(11-21) CaRh2Mg surface (P63/mmc)
functional: ML-r2SCAN
surface formation energy: 1.25 J/m2

amorphous Ge53Y47 oxynitride with 33% N
functional: ML-r2SCAN with HSE06's shift
remark: a learned potential made the glass; this method failed a lab check
estimated Tauc-plot optical bandgap: 3.77 eV

interface of Ga0.5In0.5As with In0.1875Al0.8125As0.375Sb0.625, coherently strained to (110)-oriented GaSb
functional: ML-HSE06 + SOC
remark: this method failed a lab check
conduction band offset (In0.1875Al0.8125As0.375Sb0.625 relative to In0.5Ga0.5As): 1.40 eV

tetragonal calcium hydride iodide (001) deposited on cubic LiTl(111)
functional: ML-r2SCAN+rVV10
remark: this method failed a lab check
W_sep: 0.34 J/m2

(10-12) Ca2Li2Si2O7 surface (P6122)
functional: ML-r2SCAN
surface formation energy: 1.18 J/m2

ordered SiTe0.875Se0.125S (P1)
functional: ML-HSE06
remark: without LO-TO splitting
ω_max(Γ): 579 cm-1

Ga2BaNaKO2N2 (P2/m)
functional: ML-r2SCAN
bulk modulus: 81 GPa

a-(Al2O3)0.235(HfO2)0.469(ZrO2)0.296
functional: ML-r2SCAN
remark: a learned potential made the glass
εs: 16.4

Rh4FeCoSe8 (F-43m), neutral Co vacancy defect, Co-rich limit
functional: ML-r2SCAN
defect formation energy: 0.80 eV

a-Si0.63Al0.26Ca0.11O0.88N0.587
functional: ML-r2SCAN+rVV10
remark: a learned potential made the glass
formation energy: -2.27 eV atom⁻¹

interface of PbTi0.5Sn0.5O3 with Ag0.5Na0.5TaO3, coherently strained to (001)-oriented LaAl0.25Sc0.75O3
functional: an ML model of a dielectric-dependent hybrid + SOC
remark: this method failed a lab check
valence band offset (PbSn0.5Ti0.5O3 relative to Na0.5Ag0.5TaO3): 0.38 eV

Ti4TeWO14 (P1)
functional: ML-HSE06
optical dielectric constant: 4.95